Estimates, from a fitted model

Columns: ML-estimated bulk modulus [GPa]; ML-estimated Debye temperature Θ_D [K]; ML-estimated volume per atom [Å³]; ML-estimated thermal conductivity λ [W/(cm K)]; ML-estimated linear thermal expansion coefficient [10⁻⁶ K⁻¹]
MoO6Zn3 (R3, rhombohedral): 112 390 11.83 0.022 10.6
PdTe0.1Bi0.9: 93 170 21.6 0.13 15.4
Sc0.19Zr0.5F3.81: 22.0 290 14.81 0.018 18.8
AlRe: 227 460 14.08 0.44 7.5
F3.71Sc0.29Zr0.1: 10.1 210 15.75 0.017 26.4
Tl6Fe2Ag2Ge3S13: 35.4 180 24.2 0.0059 13.5
BeCd4S5: 68 250 22.3 0.032 5.8
IrS22: 11.4 190 25.7 0.029 28.6
GdPdSe3: 73 220 22.2 0.019 12.3
SmInGa2: 66 240 21.7 0.31 17.4
TaCo2AsO8: 118 450 11.90 0.043 6.3
MoNiC2 (P-6m2, hexagonal): 271 610 9.59 0.28 7.1
NaLuH4: 41.6 370 11.21 0.036 22.7
Ca0.1Ni0.9Nb2O6: 177 520 11.24 0.027 8.1
Ba4Ge2O7(OH)2: 66 300 15.45 0.018 12.8
YMg4P12: 60 450 19.52 0.026 9.4
DyV6As6: 126 410 16.01 0.033 10.9
Be22Hf: 133 960 8.76 0.55 8.7
Co7N3: 223 450 9.49 0.041 13.8
KInClI3: 10.5 110 40.7 0.0042 30.5
Na10GaSi2As7: 29.9 260 24.0 0.012 25.2
KLu2O4 (Fd-3m, cubic): 110 340 15.07 0.033 11.9
K2TiS3: 26.8 250 26.1 0.014 25.3
SmAl0.8Ga0.2O3: 193 560 10.75 0.040 8.6
GdB0.28C0.07Pd3: 147 250 16.27 0.17 12.3
Pmn21 Al0.37Fe0.63O2H: 165 710 8.16 0.060 9.7
Si3Ru: 166 550 13.96 0.14 9.1
SmBiO3: 84 280 15.67 0.013 11.2
Ca2FeH6: 62 580 9.69 0.042 15.8
NaAlS2: 34.1 320 22.0 0.032 18.1
CeMn5Fe3Ge5: 116 390 14.60 0.040 14.4
BaCuSbF: 54 230 22.5 0.021 19.9